P4/mmm MnPd(101) on Fm-3m K2Te(110), fit 3 / ML-r2SCAN+rVV10 with HSE06 band edges (remark: this method failed a lab check) / hole injection barrier 2.21 eV